{"compound": "monoclinic Fe2VSe4", "space_group": "Cm", "system": "(132) surface", "method": "ML-DFT (r2SCAN)", "specific surface energy [J/m^2]": 0.4}
{"compound": "orthorhombic Ca5Zn2O7", "space_group": "Cmc21", "system": "(730) surface", "method": "ML-DFT (r2SCAN)", "specific surface energy [J/m^2]": 1.0}